## SrTl(111)/Na₂Te(111) interface
ML-r2SCAN+rVV10 with HSE06 band edges results
remark: this method failed a lab check
electron barrier height: 0.44 eV